Pt5Ag (P-3m1, trigonal), neutral V(Ag) center, at the Ag-rich extreme | ML-r2SCAN meta-GGA | energy of formation: 0.83 eV
La2Si2O7 (Pnma), neutral La vacancy, La-rich | ML-r2SCAN meta-GGA | energy of formation: 15.05 eV
copper zinc silicon sulfide (Pmn21, orthorhombic), neutral V(S) center, at the S-rich extreme | ML-r2SCAN meta-GGA | energy of formation: 3.10 eV
AcLaY2BiPt (P1), neutral Pt vacancy, Pt-rich | ML-r2SCAN meta-GGA | energy of formation: 3.58 eV
TlZn5Cd2InSe8 (P2/m, monoclinic), neutral V(Cd) center, at the Cd-rich extreme | ML-r2SCAN meta-GGA | energy of formation: 0.93 eV
Ba4Mo3S7 (Fm-3m, cubic), neutral V(S) center, at the S-rich extreme | ML-r2SCAN meta-GGA | energy of formation: 4.05 eV
Nb5S2 (C2/c, monoclinic), neutral V(S) center, at the S-rich extreme | ML-r2SCAN+rVV10 | energy of formation: 3.52 eV
GaSn2Bi (Pmmn, orthorhombic), neutral V(Ga) center, at the Ga-rich extreme | ML-r2SCAN+rVV10 | energy of formation: 0.58 eV
YSrIr3Ge (R3m, rhombohedral), neutral V(Y) center, at the Y-rich extreme | ML-r2SCAN meta-GGA | energy of formation: 3.10 eV
Na4SiP2O7·2H2O (P-4), neutral O vacancy, O-rich | ML-r2SCAN+rVV10 | energy of formation: 4.02 eV
chromium(III) oxide (P-1, triclinic), neutral V(O) center, at the O-rich extreme | ML-r2SCAN meta-GGA | energy of formation: 5.31 eV
MgZn3S4 (P-43m), neutral Mg vacancy, Mg-rich | ML-r2SCAN meta-GGA | energy of formation: 6.05 eV